ML-r²SCAN gives amorphous Se70Al22Y8 oxide (remark: a learned potential made the glass) a formation energy of -1.97 eV/atom.

ML-r²SCAN predicts that amorphous silicon lanthanum titanium oxide (La/(Si+La+Ti) = 0.44, Ti/(Si+La+Ti) = 0.08) (remark: a learned potential made the glass) has a formation energy of -3.34 eV/atom.

ML-r²SCAN predicts that amorphous SiAlTiON (31 at.% Si, 4.2 at.% Al, 2.7 at.% Ti, 39.1 at.% O and 23 at.% N) (remark: a learned potential made the glass) has a formation energy of -2.16 eV/atom.

ML-r²SCAN gives amorphous As57Y28La15 oxynitride with 19% N (remark: a learned potential made the glass) a formation energy of -2.41 eV/atom.